# Surrogate-model predictions

ML-r2SCAN+rVV10 gives a-B0.52Al0.26Sn0.22O1.61 (remark: a learned potential made the glass) a dens. of 3.54 g/cm³.
ML-DFT-r2SCAN gives ScCuMo3O7 (P21) an average linear thermal expansivity at T = 300 K of 5.2 ppm/°C.
ML-DFT-HSE06 gives a titanium dopant on a zirconium site (TiZr) in Nb2ZrZnO8 (P2) (remark: further charges may be stable) a (0/−1) CTL above the VBM of 3.93 eV.
ML-r2SCAN+rVV10 gives La4Co3AgSb4Te2 (P1) a B0 of 74 GPa.